These calculated values have been blurred a little, so none is exact

{"compound": "m-HfO2", "system": "Si_Hf–C_O center", "method": "approximate DFT-HSE06", "binding energy (positive if they attract) (C_O(+3) + Si_Hf(0) → C_O–Si_Hf(+3)) [eV]": 2.83}
{"compound": "hexagonal GaN", "system": "Fe_Ga–C_N center", "method": "approximate DFT-HSE06", "binding energy (positive if they attract) (C_N(-1) + Fe_Ga(0) → C_N–Fe_Ga(-1)) [eV]": 0.1}
{"compound": "4H-SiC", "space_group": "P63mc", "system": "N_i–C_i center", "method": "approximate DFT-HSE06", "remark": "N_i can rearrange into a lower defect", "binding energy (positive if they attract) (between neutral defects) [eV]": 3.82}
{"compound": "HfZrO4", "space_group": "Pc", "system": "F on O's site next to Mg on Hf's site, an ordered alloy", "method": "approximate DFT-HSE06", "binding energy (positive if they attract) (Fermi level at the conduction band's bottom) [eV]": 0.29}
{"compound": "bixbyite In2O3", "system": "W_In–C_O center", "method": "approximate DFT-HSE06", "remark": "a level of C_O–W_In may be missing", "binding energy (positive if they attract) (C_O(+2) + W_In(+3) + 4 e⁻ → C_O–W_In(+1)) [eV]": 2.5}
{"compound": "θ-Al2O3", "space_group": "C2/m", "system": "V_Al–F_O center", "method": "approximate DFT-HSE06", "remark": "v_Al(-3) may not be converged", "binding energy (positive if they attract) (F_O(+1) + v_Al(-3) → F_O–v_Al(-2)) [eV]": 2.76}
{"compound": "α-quartz SiO2", "space_group": "P3221", "system": "C on O's site next to S on O's site", "method": "approximate DFT-HSE06", "binding energy (positive if they attract) (C_O(0) + S_O(0) → C_O–S_O(0)) [eV]": 0.8}
{"compound": "wurtzite AlN", "space_group": "P63mc", "system": "Si_Al–Sc_Al center", "method": "approximate DFT-HSE06", "binding energy (positive if they attract) (Sc_Al(0) + Si_Al(-1) → Sc_Al–Si_Al(-1)) [eV]": 0.71}
{"compound": "baddeleyite (ZrO2)", "system": "H_i–F_i center", "method": "approximate DFT-HSE06", "remark": "F_i–H_i can rearrange into a lower defect; F_i can rearrange into a lower defect", "binding energy (positive if they attract) (Fermi level at the conduction band's bottom) [eV]": 0.27}